Surrogate-model predictions

Compound; Method; Remark; W_sep [J/m2]
Ti2O(10-10) covered by TaO2(100); surrogate r2SCAN+rVV10; -; 4.64
R-3m RbNdS2(0001) on C2/m As2Te3(001); surrogate r2SCAN+rVV10; -; 0.33
Ba4Sb2O(001) covered by CaO(100); surrogate r2SCAN+rVV10; -; 0.49
P4/mbm YB4(100) on I41/amd YPO4(100); surrogate r2SCAN+rVV10; this method failed a lab check: work of separation; 1.22
Na3OCl(100) covered by Al(111); surrogate r2SCAN+rVV10; this method failed a lab check: work of separation; 1.48
In4Se3(010) covered by Ir2P(100); surrogate r2SCAN+rVV10; this method failed a lab check: work of separation; 1.26
Pm-3m TmAu(110) on Aea2 Si2CN4(100); surrogate r2SCAN+rVV10; this method failed a lab check: work of separation; 2.13
P63/mmc Nd(0001) on F-43m GaP(111)B; surrogate r2SCAN+rVV10; this method failed a lab check: work of separation; 2.76